Estimates, from a fitted model

For each compound: ML-estimated Debye temperature [K]; ML-estimated bulk modulus B [gigapascals]; ML-estimated total thermal conductivity [W/(m K)]; ML-estimated highest zone-center phonon frequency [THz]
TeGa₀.₈₈Pt₀.₁₂Ge is 215 39.5 2.98 8.63
Eu(Sn₃Ru)₄ is 242 96 3.55 6.97
MnAg2Sb2 is 166 53 6.7 5.24
Cu₀.₆In₀.₁₉₆Tl₀.₀₀₄Sn₀.₂ is 250 90 55 6.41
Ca8H5 is 343 30.4 51 17.2
Zr₂Ni₀.₄₇Fe₀.₅₃ is 235 103 6.4 6.49
Sr₆Zr₂N₆H is 362 81 2.38 30.5
Dy₀.₈₅Sm₀.₁₅ (P6₃/mmc, no. 194) is 170 40.1 7.8 3.88
Gd₂Ir₂S₇ is 296 108 4.10 11.6
TaSe1.38S0.62 is 203 47.9 7.2 10.9
PdSi₂ (I4/mcm, no. 140) is 360 141 28.3 11.1
CeAlCr is 258 66 3.58 9.88
CuMn₂AsP₄ is 465 110 3.86 13.5
SmIr3 is 185 197 9.6 6.99
Ta₀.₀₈Mo₀.₉₂B₂ (P6/mmm, no. 191) is 746 301 58 25.4
Cu₀.₀₂₈₅Tl₀.₀₀₁₅TaS₂ is 244 58 9.3 12.3
CeRu₂In is 225 131 15.0 7.18
ZnSb₂ is 233 44.8 4.01 6.24
Tb₄MgAg₂Ge₄ is 308 83 9.1 7.73
Au₅O₈ (I4̄3m, no. 217) is 260 103 11.2 19.3
Nb0.48Ta0.52 is 255 181 53 5.86
Yb₁.₂Ce₂.₈NiCd is 153 39.2 0.77 5.28
Sr₄P₅Co₅ is 373 89 12.8 11.3
NdPd2Sn is 195 101 9.8 5.01
Nb₄Pt₃Te₁₆ is 177 44.5 10.3 7.00
LuHfCu₄ is 259 116 25.2 6.84
MgGeP₂ is 400 71 21.5 12.1
LaAl₄Sb₁₂ is 235 48.2 5.1 7.99
NaZn₃GaS₅ is 320 60 2.73 11.8
LaPd₄Sn₁₂ is 210 82 11.4 5.47
FeH₄Pt₈C₄ is 241 174 10.3 44.1
SiIrPt is 299 269 44.2 12.7